Surrogate-model predictions

ML-estimated HSE06 run on monoclinic HfO2, P_Hf-Y_Hf pair finished: neutral complex dissociation energy = 4.37 eV